Predictions of a model fitted to DFT

Compound & Space group & Theory & Elastic stiffness constant C33 [GPa] \\
\hline
AgScP2O7 & C2, #5 & ML-r²SCAN & 200 \\